Machine-learning estimates, not calculations

- titanium(IV) oxide (P42/mnm, tetragonal), Sc diffusing interstitially, rutile, charge state +3: ML-predicted r²SCAN migration barrier 0.86 eV
- aluminum(III) oxide (R-3c, rhombohedral), Ta–vacancy pair moving on the Al sublattice, corundum, charge state -2: ML-r²SCAN migration barrier 2.69 eV
- monoclinic zirconium(IV) oxide (P21/c, monoclinic), (B_Zr–In_Zr) defect complex: estimated HSE (remark: shallow levels aren't counted) transition level above valence band (+2/+1) 0.26 eV
- 2H-WS2 (P63/mmc), Ba on W's site next to a vacancy of W: ML-predicted HSE binding energy (positive if they attract) (between neutral defects) 3.16 eV
- germanium, (B_Ge–Be_i) defect complex: ML-predicted HSE (remark: shallow levels aren't counted) transition level above valence band (+1/-1) 0.56 eV
- elemental silicon, (Be_i–Cr_i) defect complex: ML-HSE binding energy (positive if they attract) (between neutral defects) 0.85 eV
- BN (P63/mmc), Cu migration by the interstitial mechanism, hexagonal, charge -1: estimated r²SCAN migration barrier 0.12 eV
- beta-Ga2O3 (C2/m), Ca on Ga's site next to interstitial Be: ML-estimated HSE (remark: shallow levels aren't counted) transition level above valence band (+2/+1) 0.18 eV
- aluminium nitride, (Hf_Al–Al_i) defect complex: surrogate HSE binding energy (positive if they attract) (Hf_Al(-1) + Al_i(-1) → Hf_Al–Al_i(-2)) 1.93 eV
- gallium mononitride, Li–vacancy pair moving on the Ga sublattice, charge state -5: ML-HSE migration barrier 1.96 eV
- zinc monosulfide (F-43m, cubic), Sb–vacancy pair moving on the Zn sublattice, zinc-blende, charge state +1: surrogate r²SCAN migration barrier 1.88 eV
- CaF2 (Fm-3m), Ga on Ca's site next to interstitial F: ML-estimated HSE (remark: shallow levels aren't counted) transition level above valence band (+1/0) 1.29 eV